Values estimated by a neural network for materials that may not exist

Task: estimate the ML-RPBE result for the (001) surface of Mg4Ta6Mo6InAuC9 in P1.
Answer: RPBE adsorption energy of S -1.12 eV

Task: estimate the ML-r²SCAN+rVV10 result for Zn(0001)/TiB(101) (FeB type) (remark: this method failed a lab check).
Answer: work of separation 2.57 J m-2